A fitted model's guesses for materials that may not exist.

Crystal  Symmetry  System  Functional  Remark  Result
beta-tungsten  -  Mg in dilute solid solution  ML-r2SCAN  -  E_sol relative to the pure solute element 1.41 eV
gold in nickel at 900 K  -  -  ML-r2SCAN  -  GB segregation free energy -0.59 eV
amorphous 71.9SiO2–15.7TiO2–7.3Li2O–5.1Al2O3 (mol%)  -  -  ML-r²SCAN with HSE06's shift  a learned potential made the glass; this method failed a lab check  predicted Tauc-plot optical bandgap 4.75 eV
K3Zn8Ag28Rh3Au24  R3  -  ML-r2SCAN  -  bulk resistivity at room temperature 15.3 micro-ohm cm
rubidium magnesium chloride (Rb2MgCl4)  I4/mmm  (116)-oriented surface  ML-r2SCAN  -  ionization potential (IP) 6.70 eV
Ca6CeHf3Th2N12  P2_1  -  ML-HSE06  -  predicted E_gap 2.22 eV
strontium calcium silicide (SrCaSi)  Pnma  point defect Na_Ca, in the growth limit that most favours this defect  ML-r²SCAN with HSE06 band edges  further charges may be stable  midgap formation energy 0.37 eV
CsIr3OsPtAu  Cmcm  -  ML-r²SCAN+rVV10  -  shear modulus 38.6 GPa
rhombohedral Ga2O3(10-11)/cubic SnTe(100) interface  -  -  ML-r²SCAN+rVV10 with HSE06 band edges  -  E_v(film) - E_v(substrate) -4.35 eV
intermetallic TbZr3Ni2  P6/mmm  -  ML-r2SCAN  -  bulk resistivity at room temperature 91 micro-ohm cm
a-Ge29Ga15Si11Se45  -  -  ML-r²SCAN+D3  a learned potential made the glass  predicted band gap E_g excluding band-tail states 1.53 eV
silver zinc indium sulfide (Ag2ZnIn2S5)  Cm  point defect H_i  an ML model of the study of a defect (r²SCAN, against HSE06's band edges)  further charges may be stable  defect formation energy at mid-gap under the most favorable growth conditions 0.98 eV
triclinic CaGe2O5(100)/tetragonal SnO2(100)  -  -  ML-r²SCAN+rVV10  this method failed a lab check  W_sep 1.36 J/m²
Ag(111) on La-ended La2SiO5(010) (X1 oxyorthosilicate structure)  -  -  ML-r²SCAN+rVV10 with HSE06 band edges  -  n-type SBH 2.65 eV
Ba3ScAlO4F4  P1  -  ML-HSE06  -  ion-clamped dielectric constant 3.00
aluminum bismuth tungsten oxide (AlBiW3O12)  P1  -  ML-HSE06+D3  -  predicted E_gap 4.19 eV